Estimates for ideal, clean interfaces

{"compound": "Sc₂O₂S(0001)/CdZnTe₂(112) [zincblende (110)]", "method": "surrogate r²SCAN+rVV10", "ideal work of separation [J/m2]": 0.29}
{"compound": "Fm-3m LiF(100) on Pnma LaLuO3(100)", "method": "surrogate r²SCAN+rVV10", "ideal work of separation [J/m2]": 0.67}